Surrogate-model predictions

| crystal | space group | case | theory | binding energy (positive if they attract) (Fermi level at the host's own trapped hole's level) [eV] |
|---|---|---|---|---|
| monoclinic HfO2 | P21/c | complex of a Lu-for-Hf substitution and an interstitial Ni atom | ML-estimated HSE06 | 0.42 |